Estimates from a network trained on simulations for known or invented materials (not first-principles results).

ML-r²SCAN gives amorphous Co0.68Fe0.2Zr0.04B0.08 (remark: a learned potential made the glass) a ΔE_form of 0.04 eV per atom. ML-r²SCAN with hybrid band edges predicts that the Ge/Y0.6Sc0.4O1.24Sm0.31 interface (remark: a learned potential made the glass; this method failed a lab check; 4f levels left out) has a conduction-edge offset (barrier for electrons) of 2.24 eV.